At the ML-r2SCAN+rVV10 level, amorphous calcium-carbon-nitrogen (49 at.% Ca, 39 at.% C and 12 at.% N, 2.909 g/cc) (remark: a learned potential made the glass) shows a bond length (mean) of 2.469 angstrom.